Properties predicted by machine learning for possibly hypothetical materials (not simulated directly)

Task: estimate the ML-DFT-r2SCAN result for ZrSc4TcRu6W2 (space group Cmmm).
Answer: DOS-weighted average phonon frequency ωav 182 1/cm

Task: estimate the ML-DFT-r2SCAN result for Ga₂NiZr₆ (space group #189).
Answer: speed of sound (transverse waves) 2.86 km/s